A fitted model's guesses for possibly hypothetical materials.

We ran ML-r2SCAN with hybrid band edges on amorphous Sc0.7Al0.3O0.91N0.39 on Ge (remark: a learned potential made the glass; this method failed a lab check) and found that its conduction band offset (Sc0.7Al0.3O0.91N0.39 minus Ge) is 2.18 eV. When amorphous Zr0.9Al0.1O1.95 on Si is calculated with ML-r2SCAN with hybrid band edges (remark: a learned potential made the glass; this method failed a lab check), the conduction band offset (Zr0.9Al0.1O1.95 minus Si) is 1.16 eV. When the a-Ho0.9Ti0.1O1.55/MoS2 monolayer interface is calculated with ML-r2SCAN with hybrid band edges (remark: a learned potential made the glass; this method failed a lab check; 4f levels left out), the conduction band offset (Ho0.9Ti0.1O1.55 minus MoS2) is 3.27 eV. When the a-In0.6Hf0.4O1.7/GaN interface is calculated with ML-r2SCAN with hybrid band edges (remark: a learned potential made the glass; this method failed a lab check), the conduction band offset (In0.6Hf0.4O1.7 minus GaN) is -0.52 eV.